Surrogate-model predictions

[ML-r²SCAN+rVV10] tetragonal GeO2(100) grown on IrAs3(110): ideal work of separation = 1.05 J/m^2
[ML-r²SCAN+rVV10] Lu(0001) grown on Fe(110): ideal work of separation = 3.92 J/m^2
[ML-r²SCAN+rVV10] BaSiN2(010) grown on BiAlO3(11-20): ideal work of separation = 0.82 J/m^2
[ML-r²SCAN+rVV10] TiSb2(110) grown on ZnSe(110) (remark: this method failed a lab check: work of separation): ideal work of separation = 0.81 J/m^2
[ML-r²SCAN+rVV10] Nb5Se4(110) grown on TaRu(110): ideal work of separation = 2.41 J/m^2
[ML-r²SCAN+rVV10] TiRe(110) grown on TiIr3(110): ideal work of separation = 5.8 J/m^2
[ML-r²SCAN+rVV10] I4/mmm Ca2ZnN2(110) on C2/m MgV2O6(001): ideal work of separation = 1.41 J/m^2
[ML-r²SCAN+rVV10] B-type pentoxide-type Ta2O5(111)–Re(0001) interface (remark: this method failed a lab check: a work of adhesion's change between two substrates): ideal work of separation = 1.4 J/m^2
[ML-r²SCAN+rVV10] Cmcm Hf3AlN(001) on Pm-3m Ti3AlN(100): ideal work of separation = 3.5 J/m^2
[ML-r²SCAN+rVV10] NbP(001) grown on SrNiF6(11-20) (remark: this method failed a lab check: work of separation): ideal work of separation = 5.28 J/m^2
[ML-r²SCAN+rVV10] MgBe2N2(0001) grown on RbLaO2(0001): ideal work of separation = 0.18 J/m^2
[ML-r²SCAN+rVV10] HgCdTe2(001) [zincblende (100)] grown on PbS(100): ideal work of separation = 0.3 J/m^2
[ML-r²SCAN+rVV10] Cu2ZnSiTe4(110) grown on LiAlSi(110): ideal work of separation = 0.89 J/m^2
[ML-r²SCAN+rVV10] Mo2N(001) grown on MoB2(10-14): ideal work of separation = 3.51 J/m^2
[ML-r²SCAN+rVV10] P63mc Ru7B3(0001) on R-3 SbI3(0001) (remark: this method failed a lab check: work of separation): ideal work of separation = 1.49 J/m^2
[ML-r²SCAN+rVV10] LiO(0001) grown on GaSe(0001) (P63/mmc): ideal work of separation = 0.32 J/m^2